Within ML-DFT (r2SCAN), SrV2As2O11 (P21/c) is found to have a distance to the next valence band of 0.00 eV.

H12N6Na2Zr (R-3c) was studied in ML-DFT (r2SCAN), where its distance to the next valence band equals 0.01 eV.

Br5Cr6I5Pd (P312) was studied in ML-r2SCAN+rVV10, where its distance to the next valence band equals 0.03 eV.

LuAgS2 (I41/amd) was studied in ML-DFT (r2SCAN), where its distance to the next valence band equals 0.00 eV.